Surrogate-model predictions

Task: estimate the ML-estimated r2SCAN+rVV10 result for NaCl-type ThGe(100)/orthorhombic BaMgF4(010) (remark: this method failed a lab check: work of separation).
Answer: work of separation 0.8 J/m^2

Task: estimate the ML-estimated r2SCAN+rVV10 result for P3121 AlAsO4(01-12) on F-43m SiGe(110).
Answer: work of separation 1.5 J/m^2